ML estimates for possibly hypothetical materials (not first-principles results).

With ML-r2SCAN+rVV10, we obtain for Ge5Te2Se3S9O6 (space group Cmcm) (temp. 300 K) an isotope-pure lattice thermal conductivity (LTC) of 1.16 W/m·K.